## Mg$_{14}$Ga$_7$Ge$_9$Au$_2$ [No. 12]
ML-DFT-r2SCAN results
plasma frequency: 3.38 eV

## (001) La$_4$In$_3$Ga surface [No. 25]
ML-DFT-r2SCAN results
work function: 2.62 eV

## 1L WS$_2$ channel with an a-Ca$_{0.6}$Sr$_{0.4}$O dielectric
ML-r²SCAN with hybrid band edges results
remark: a learned potential made the glass; this method failed a lab check
electron barrier: 2.75 eV

## Ni$_3$Sn on a-SiO$_2$
ML-DFT-r2SCAN results
remark: a learned potential made the glass; this method failed a lab check
effective work function: 4.33 eV